Predictions of a model fitted to DFT (not first-principles results)

amorphous In55Na24As21 oxide / ML-r2SCAN+rVV10 (remark: a learned potential made the glass) / density 5.54 g/cm³
amorphous titanium-nickel-boron (83 at.% Ti, 6 at.% Ni and 11 at.% B) / ML-r2SCAN (remark: a learned potential made the glass) / density 4.76 g/cm³